## Sn3Zr5N(21-30) surface [P6_3/mcm]
ML-r²SCAN results
WF: 4.31 eV